A fitted model's guesses for materials that may not exist (not simulated directly):

A dilute Ag solute in V (Pm-3n) was studied in ML-DFT-r2SCAN, where its heat of solution from its element equals 0.9 eV. Within ML-DFT-r2SCAN, rhombohedral Y6In7Co4Ni7 (R-3m) is found to have a plasma frequency of 2.0 eV. Within ML-DFT-HSE06, antisite Ag on the Al sublattice in rhombohedral K15Al4Ag5S16 (R3m) (remark: further charges may be stable) is found to have a transition level above valence band (0/-1) of 0.8 eV. the As(01-12)/monolayer PtS2 contact was studied in ML-r2SCAN+rVV10, where its unrelaxed work of separation equals 0.4 J/m².